- junction between Al0.75Ga0.25As0.25Sb0.75 and InxAl1−xAs (x = 0.625) (substrate: In0.3125Ga0.6875As(001)): ML-HSE06 + spin-orbit coupling (remark: this method failed a lab check) E_c(second layer) - E_c(first layer) -0.47 eV
- CaCd2ZnTe4 (I-4): ML-r2SCANh predicted electronic band gap 2.27 eV
- Os(0001) on TaN(110) (rock salt structure): ML-r2SCAN+rVV10 (remark: this method failed a lab check) W_sep 4.83 J m-2
- a-B0.79H0.21 (2.218 g/cc): ML-DFT (r2SCAN) (remark: a learned potential made the glass) static dielectric constant 13.6
- Pb(111) deposited on CoSi(110): ML-r2SCAN+rVV10 (remark: this method failed a lab check) W_sep 1.32 J m-2
- Sb(01-12)/WS2 monolayer junction: ML-r2SCAN+rVV10 unrelaxed W_sep 0.35 J m-2
- KIr4S5Cl (I-43m): ML-DFT (r2SCAN) predicted electronic band gap 0.58 eV
- SrMn2(BO3)2 (R3): ML-r2SCAN+U bulk elastic modulus 100 GPa
- Nd2TbNa2CsBr12 (C2/c): ML-hybrid DFT (HSE06) (remark: 4f levels left out) predicted electronic band gap 5.04 eV
- CaAlVGeF13 (P-3m1): ML-DFT (r2SCAN) modulus of rigidity 26.2 GPa
- magnesium thiogallate (P-42m), neutral missing S atom, under sulfur-rich conditions: ML-DFT (r2SCAN) E_f 3.01 eV
- amorphous Ge18As28Te34Se20: an ML model of a learned potential mass density ρ_m 4.83 g/cc
- bcc V(100)/cubic MgRh2O4(100) stack: ML-r2SCAN+rVV10 (remark: this method failed a lab check) W_sep 6.60 J m-2
- Tl(0001) deposited on Li-terminated LiAlO2(101): ML-r2SCAN+rVV10 with HSE06 band edges E_c − E_F at the interface 2.59 eV
- Y2Sc2HC2SI (P63mc): ML-hybrid DFT (HSE06) predicted electronic band gap 0.81 eV
- Ir2Tl3 (001) (P4/mbm): ML-DFT (r2SCAN) specific surface energy 0.46 J m-2
- AuCsN2 (P4/mmm): ML-DFT (r2SCAN) m_h 0.59 m0
- NdNbO4 (P-3m1): ML-r2SCAN+U and HSE06 high-frequency relative permittivity 3.86
- GaSiO3 (P-31m): ML-DFT (r2SCAN) electronic contribution to the dielectric constant from r2SCAN 3.30
- Fm-3m CaTe(100) on Pnma BaCeO3(001): ML-r2SCAN+rVV10 (remark: this method failed a lab check) W_sep 0.92 J m-2
- amorphous Zr36Al34Fe30 oxide: ML-r2SCAN+rVV10 (remark: a learned potential made the glass) material density 4.67 g/cc
- GePbO4 (P21/c): ML-r2SCAN+rVV10 formation energy from the elements -1.42 eV per atom
- β-AlIn0.5Ga0.5O3/β-Al1.5Ga0.5O3 on β-Ga2O3(010): an ML model of a dielectric-dependent hybrid + spin-orbit coupling (remark: this method failed a lab check) E_c(second layer) - E_c(first layer) 1.44 eV
- 57.3TeO2-27.4Nb2O5-15.3TiO2 glass (mol%): ML-r2SCAN+rVV10 (remark: a learned potential made the glass) material density 4.86 g/cc
- bcc Li(100)/orthorhombic CuSbS2(001) stack: ML-r2SCAN+rVV10 (remark: this method failed a lab check) W_sep 2.27 J m-2
- Rb2TeS3 (P-3): ML-r2SCAN+rVV10, without spin-orbit coupling, averaged at 300 K, over all directions average effective mass of holes 3.4 m0
- germanium (C2/m), dilute solid solution of silver: ML-r2SCAN+rVV10 solution energy relative to the elemental solute 1.34 eV
- Y7Fe8H32Ir (P-6m2): ML-r2SCAN+rVV10 formation energy from the elements -0.41 eV per atom
- In2Au6Ti (Fmmm): ML-DFT (r2SCAN) formation energy from the elements -0.23 eV per atom
- Y2CeK3S6 (C2/m): ML-r2SCAN+rVV10 conduction-band effective mass 0.88 m0
- PtLi2S3 (P-31m), temperature: 300: ML-DFT (r2SCAN) κ_L (avg., isotopically pure, 300 K, r2SCAN-BTE) 4.4 W m-1 K-1
- a-B6Fe21Si73: ML-DFT (r2SCAN) (remark: a learned potential made the glass; the modulus is about 15% above a fully relaxed glass's) Young's modulus (Y) 127 GPa